ML-DFT (r2SCAN) gives the (001) surface of C11H9N5OS (space group P-1) (from the bulk band edges) an ionization potential of 5.69 eV.
ML-r2SCAN+rVV10 gives monolayer WS2 on In(101) a work per unit area to rigidly separate the interface of 0.40 J m⁻².
ML-r2SCAN with HSE06 band edges gives the ScPd3/SiGe (110) metal-semiconductor junction (remark: this method failed a lab check) an electron Schottky barrier of 0.68 eV.
ML-r2SCAN+rVV10 gives KMnScTe3 (space group Cmcm) an electron band mass of 1.84 m0.
ML-r2SCAN+rVV10 predicts that K2Rb2La2Zn2Se6S3 (space group P-1) has an electron band mass of 0.67 m0.
ML-r2SCAN+rVV10 predicts that a neutral S vacancy (VS) in ordered GeSe0.25S0.75 (space group P-1) (S-rich) has a formation enthalpy of 2.42 eV.
ML-DFT (r2SCAN) predicts that the (01-12) face of LiCa3RuO6 (space group R-3c) (from the bulk band edges) has an ionization potential of 3.33 eV.
ML-r2SCAN+rVV10 gives Mo(110) on YAlO3(010) (orthorhombic perovskite structure) (remark: this method failed a lab check) a W_sep of 2.57 J m⁻².
ML-r2SCAN+rVV10 predicts that the (131) face of KTl3In4Se6 (space group C2/m) has a γ_surf of 0.37 J m⁻².
ML-hybrid DFT (HSE06) gives a La atom occupying a Pr lattice site (LaPr) in hexagonal praseodymium hydroxide (remark: further charges may be stable; 4f levels left out) a (+/0) level relative to the valence band maximum of 0.79 eV.
ML-DFT (r2SCAN) gives the (11-2) surface of MgCr2Se4 (space group C2/m) a γ_surf of 0.53 J m⁻².
ML-r2SCAN+rVV10 with HSE06 band edges gives P42/mnm MgF2(100) on Fm-3m SrS(100) a valence band discontinuity ΔEv (positive if higher in MgF2) of -5.30 eV.
ML-r2SCAN+rVV10 gives the ScPO4 (100)–Au (001) interface (remark: this method failed a lab check) a W_sep of 0.55 J m⁻².
ML-hybrid DFT (HSE06) predicts that CuHgCdInS4 (space group I-4) has an estimated electronic band gap of 1.02 eV.
ML-DFT (r2SCAN) gives the (211) face of Cs2Li3GaO4 (space group Ibam) an ionization potential of 3.19 eV.
ML-DFT (r2SCAN) gives Ca2TiZn7Ir2 (space group P-6) an intraband plasma energy at the r2SCAN level of 3.19 eV.
ML-r2SCAN+rVV10 predicts that a tetragonal Ta3B2 (100)/tetragonal WO3 (001) stack (remark: this method failed a lab check) has a W_sep of 2.90 J m⁻².
ML-hybrid DFT (HSE06) predicts that Ca3GeO4Cl2 (space group P-1) has an electronic contribution to the dielectric constant of 2.92.
ML-DFT (PBEsol) predicts that Bi2IrO4 (space group I4/mmm) has an electrical resistivity at 300 K of 32.7 μΩ cm.
ML-DFT (r2SCAN) gives a neutral O vacancy in Mn2GeO4 (space group Pnma) (O-rich) a formation enthalpy of 3.55 eV.
ML-r2SCAN with HSE06 band edges predicts that the V3Pd/GaAs (001) metal-semiconductor junction (remark: this method failed a lab check) has an electron Schottky barrier of 0.69 eV.
ML-DFT (r2SCAN) gives Ta3Nb deposited on amorphous HfO2, with 2 interfacial O atoms per nm² (remark: a learned potential made the glass) an unrelaxed Wad of 3.39 J m⁻².
ML-r2SCAN+rVV10 gives a cubic PbTe (111)/cubic ScNiBi (110) stack (remark: this method failed a lab check) a W_sep of 1.13 J m⁻².
ML-r2SCAN+D3 gives non-crystalline Ge51Sb4Te45 (remark: a learned potential made the glass) an estimated Eg excluding tail states of 0.99 eV.
ML-r2SCAN+rVV10 predicts that the (100) face of NiSc2Te4 (space group Pnma) has an ionization potential of 5.12 eV.
ML-DFT (r2SCAN) predicts that the (10-12) face of Mg3Cr2Mo3N10 (space group P63/mmc) has a γ_surf of 2.44 J m⁻².
ML-r2SCAN+U predicts that Mg2MnZrO6 (space group P21/c) (calculated at 300 K) has a monoisotopic lattice thermal conductivity of 4.2 W m⁻¹ K⁻¹.
ML-DFT (r2SCAN) predicts that a neutral Ta vacancy (VTa) in Ta5AlSb2 (space group I4/mcm) (Ta-rich) has a formation enthalpy of 0.90 eV.
ML-DFT (r2SCAN) predicts that amorphous Si92Zr5Ir3 oxynitride with 41% N (remark: a learned potential made the glass) has a static k value of 6.52.
ML-HSE06 + spin-orbit coupling predicts that the junction between In0.25Ga0.75As0.3125Sb0.6875 and HgCdSe (6.25% Hg) grown on ZnTe(001) (remark: this method failed a lab check) has a valence band discontinuity ΔEv (positive if higher in In0.25Ga0.75As0.3125Sb0.6875) of 1.24 eV.
ML-r2SCAN+rVV10 predicts that non-crystalline Ge41As33Se26 (remark: a learned potential made the glass) has an energy of formation from the elements of 0.00 eV per atom.
ML-DFT (r2SCAN) predicts that Mg3NiTi4N8 (space group R-3m) has an optical dielectric constant calculated with r2SCAN of 11.2.